Estimated by a model fitted to DFT

surrogate r²SCAN+rVV10 gives P6$_{3}$/mmc AuSn(0001) grown on I4$_{1}$/amd Sn(100) an interface separation energy of 1.7 J/m².